{"compound": "K4Na2Mg6U3S18", "space_group": "I23", "system": "N-on-S substitution", "method": "ML-DD-RSH-CAM", "remark": "further charges may be stable", "E(0/-) - E_VBM [eV]": 1.6}
{"compound": "Im-3m Cr(110) deposited on P-6m2 ZrTe(10-11)", "method": "ML-r2SCAN+rVV10", "remark": "this method failed a lab check", "interface separation energy [J m-2]": 3.0}
{"compound": "TaRhZn", "space_group": "Imm2", "method": "ML-r2SCAN", "intraband plasma frequency [eV]": 4.8}
{"compound": "Li4HP5O15", "space_group": "P-1", "method": "ML-r2SCAN", "effective hole mass [m_e]": 20}